# Estimates from a network trained on simulations for materials that may not exist (not calculations)

| compound | symmetry | functional | SOC-corrected r2SCAN band gap [eV] |
|---|---|---|---|
| Ga2BaAs2 | P63/mmc | ML-r2SCAN + spin-orbit coupling | 0.08 |
| LaPdF7 | P21/c | ML-r2SCAN + spin-orbit coupling | 2.47 |
| LaNaFrCl5 | C2/c | ML-r2SCAN + spin-orbit coupling | 5.05 |
| CrVSbSeO10 | C2/c | ML-r2SCAN + spin-orbit coupling | 2.03 |
| ScY2Cs3O6 | C2/m | ML-r2SCAN + spin-orbit coupling | 3.27 |
| Hf2ON2 | Cmc21 | ML-r2SCAN + spin-orbit coupling | 2.65 |
| LiAgMgI4 | Imma | ML-r2SCAN + spin-orbit coupling | 3.08 |
| C7H6N2Se3 | P21/c | ML-r2SCAN + spin-orbit coupling | 1.60 |
| AgKTeBr6 | P312 | ML-r2SCAN + spin-orbit coupling | 1.94 |
| BiCdCsO3 | Pm | ML-r2SCAN + spin-orbit coupling | 2.71 |
| ZnCs3I5 | Pnma | ML-r2SCAN + spin-orbit coupling | 3.66 |
| Na5Sb3Mo2Se5S5 | Cc | ML-r2SCAN + spin-orbit coupling | 1.13 |